These calculated values have been blurred a little, so none is exact

approximate HSE06 run on alpha-GaN, C at a site normally held by N with substitutional Mn on the Ga site as its nearest neighbour finished: fixed-charge binding energy (q = +1) = 1.33 eV
approximate HSE06 run on 4H-SiC, C on Si's site next to interstitial C finished: +1/0 level below the conduction band minimum = 1.47 eV
approximate HSE06 run on HfZrO4 (space group Pc), C_O-La_Zr pair, an ordered alloy finished: energy gain upon C_O(0) + La_Zr(-1) → C_O–La_Zr(-1) = 0.81 eV
approximate r2SCAN run on InGaZnO4, diffusing S interstitials with charge 0, ordered crystalline finished: diffusion barrier (along [0 1 0]) = 0.59 eV
approximate HSE06 run on α-Al2O3 (space group R-3c), C_O-Mg_Al complex finished: location of ε(-1/-2) above the valence band edge = 4.37 eV
approximate HSE06 run on zinc-blende GaP (space group F-43m), Si on Ga's site next to Te on P's site finished: binding energy of the pair in charge state +2 = -0.07 eV
approximate HSE06 run on hexagonal La2O3 (space group P-3m1), vacant O site paired with a single Si atom replacing La at nearest-neighbour distance finished: binding energy (attraction positive) for Si_La(+1) + v_O(+1) → Si_La–v_O(+2) = 0.47 eV
approximate HSE06 run on h-BN (space group P63/mmc), substitutional Be on the B site adjacent to Mg at a site normally held by B (remark: Be_B–Mg_B(-1) has rearranged away from the named sites; Be_B–Mg_B(-2) has rearranged away from the named sites) finished: energy of the -1/-2 transition above the valence band top = 2.71 eV
approximate HSE06 run on 2H-MoS2, chlorine in place of one sulfur atom next to a tungsten atom occupying a molybdenum site finished: binding energy in the neutral charge state = -0.16 eV
approximate HSE06 run on rutile SnO2, N in place of one O atom paired with a H_i interstitial (remark: N_O–H_i(+5) may not be converged; the host may rearrange around N_O–H_i(+5)) finished: ε(+5/+2) measured down from the conduction band edge = 2.82 eV
approximate HSE06 run on monoclinic HfO2 (space group P21/c), Sc on Hf's site next to Zr on Hf's site finished: 0/-1 level relative to the VBM = 0.57 eV
approximate r2SCAN run on TiC, Mg_Ti–V_Ti pair, rock-salt (remark: The search reached its limit of time before it had tried every likely hop, so a lower path is likelier than usual; In r2SCAN the search met a form with two or more host atoms on other elements' sites, 3.7 eV under the path's top; The C atoms round a vacancy of Ti can bond to each other in many ways, of which a search meets only some) finished: migration enthalpy (in all three dimensions) = 6.65 eV
approximate HSE06 run on 2H-AlN, single Si atom replacing Al and substitutional Zr on the Al site side by side finished: binding energy of the 0 complex = 1.08 eV
approximate HSE06 run on monoclinic ZrO2, first-neighbour pair formed by Cl occupying one O site and a vacant O site finished: ε(0/-1) above the valence band maximum = 4.45 eV
approximate HSE06 run on MgO (space group Fm-3m), +2 state of Pt atom at an interstitial site, rock-salt finished: hopping barrier for long-range diffusion (in all three dimensions) = 1.02 eV
approximate HSE06 run on zinc-blende InP, substitutional Be on the In site directly beside P on the In sublattice finished: binding energy (positive if they attract) (between neutral defects) = 1.22 eV
approximate HSE06 run on cubic In2O3, Ga on In's site next to N on O's site finished: binding energy (positive if they attract) (Ga_In(0) + N_O(+2) → Ga_In–N_O(+2)) = 0.57 eV
approximate HSE06 run on SiGe, ordered as zinc blende (the real alloy is random), vacancy of Ge next to a vacancy of Ge (remark: v_Ge–v_Ge(+1) can rearrange into a lower defect; v_Ge–v_Ge(0) can rearrange into a lower defect; at or just beyond a band edge in HSE06) finished: position of the +1/0 level above the VBM = -0.42 eV
approximate HSE06 run on alpha-quartz SiO2, single Al atom replacing Si and C occupying one Si site side by side finished: binding energy (positive if they attract) (between neutral defects) = 0.92 eV
approximate HSE06 run on zinc-blende GaAs, Be on the Ga sublattice paired with Be on the Ga sublattice at nearest-neighbour distance finished: stabilization energy of the pair in Be_Ga(-1) + Be_Ga(-1) → Be_Ga–Be_Ga(-2) = -0.59 eV
approximate HSE06 run on zinc-blende CdTe, Ga_Cd-V_Cd pair finished: Fermi-level-dependent binding energy at the conduction band's bottom = 0.52 eV
approximate r2SCAN run on rutile TiO2, K(i), q = +1 finished: migration barrier (along [0 0 1]) = 1 eV
approximate HSE06 run on beta-Si3N4, nearest-neighbor pair of an O_N substitution and B in place of one Si atom finished: complex binding energy with E_F at the valence band's top = 1.43 eV
approximate r2SCAN run on WS2 (space group P63/mmc), Ti migration by the interstitial mechanism, bulk 2H, charge +1, unpaired electrons: 3 finished: long-range migration barrier (within the (0 0 1) plane) = 0.98 eV